At the ML-DFT (r2SCAN) level, LaAuAl₄ [P6/mmm] shows a 450 nm reflectance of 60 %.
According to ML-DFT (r2SCAN), BaAg6Al6 [Immm] has a 450 nm reflectance of 65 %.
According to ML-DFT (r2SCAN), EuPtAl3 [Pnma] has a 450 nm reflectance of 47 %.
At the ML-DFT (r2SCAN) level, TiAuSn₂ [P2₁/m] shows a 450 nm reflectance of 56 %.
At the ML-DFT (r2SCAN) level, Re₃IrSi₄ [R3] shows a 450 nm reflectance of 44 %.
At the ML-DFT (r2SCAN) level, Mn₃Be₁₂Al₈Cu₅P₂ [P-6m2] shows a 450 nm reflectance of 56 %.
At the ML-DFT (r2SCAN) level, PdCu₄Au₃ [Pmma] shows a 450 nm reflectance of 55 %.
At the ML-DFT (r2SCAN) level, Fe8Al2Cu [C2/m] shows a 450 nm reflectance of 50 %.
At the ML-DFT (r2SCAN) level, Si₂CuSb₃ [P-4m2] shows a 450 nm reflectance of 48 %.
According to ML-DFT (r2SCAN), La₂Ir₄InSi₃ [P-4m2] has a 450 nm reflectance of 46 %.
At the ML-DFT (r2SCAN) level, HfZrNiPt4P4 [Pm] shows a 450 nm reflectance of 46 %.
According to ML-DFT (r2SCAN), Zn₂Si₂Ge₃P₃Rh₁₀ [Pmc2₁] has a 450 nm reflectance of 48 %.
According to ML-DFT (r2SCAN), Y₃Ga₃Ni₂Bi₆Ir₁₂ [P1] has a 450 nm reflectance of 50 %.
At the ML-DFT (r2SCAN) level, Hf₄Sc₅Ti₅Cr₂In₄ [P4mm] shows a 450 nm reflectance of 49 %.
At the ML-DFT (r2SCAN) level, MgIrCd [F-43m] shows a 450 nm reflectance of 53 %.
At the ML-DFT (r2SCAN) level, TaAl₅ [P2₁/m] shows a 450 nm reflectance of 60 %.